Estimates only: a machine-learned model predicted what each named method would give, and no value below is a calculation or measurement. Some random noise has been added.

The value we adopt for the estimated r2SCAN segregation energy (best interface site versus semiconductor bulk, negative values favour pile-up) of an extra H atom between lattice sites at the interface of Yb (fcc) on Si(110) (remark: an idealized interface) is -1.68 eV.
Estimated r2SCAN | Ta at an interstitial site at the interface of V3Si on Si(110) (remark: an idealized interface) | segregation energy (dopant energy at the best interface site minus that inside the semiconductor) | about -1.9 eV
Within the estimated r2SCAN approximation, the interfacial segregation energy (energy at the preferred interface site, taking the semiconductor interior as zero) for an interface between RhGe and Ge(001) containing one Zr atom in an interstitial position (remark: an idealized interface) takes the value about -3.46 eV.
The entry for one Ti atom in an interstitial position placed at the LaSe (relaxed from COD 1539378)-on-Si(111) interface (remark: an idealized interface) records the estimated r2SCAN interfacial dopant segregation energy as about -1.04 eV.
The energy of segregation (dopant at the optimal interface site minus dopant in the semiconductor) that estimated r2SCAN assigns to Cu at an interstitial site at the interface that Ge(001) forms with Au (remark: an idealized interface) is about -1.33 eV.
Density functional theory with estimated r2SCAN puts the minimum segregation energy (interface minus semiconductor interior, at the most favourable site) for the O_i defect at the buried interface of Y3Si5-covered Ge(111) (remark: an idealized interface) at -3.1 eV.
